Rough figures, taken from calculations and perturbed at random

We ran approximate HSE06 on interstitial O next to interstitial O in monoclinic ZrO2 (space group P21/c) and found that its binding energy evaluated at the host's own trapped hole's level is -1.08 eV.

We ran approximate HSE06 on calcium substituting for gallium paired with a nitrogen atom occupying an oxygen site in β-Ga2O3 (space group C2/m) and found that its binding energy (positive if they attract) (between neutral defects) is 1.26 eV.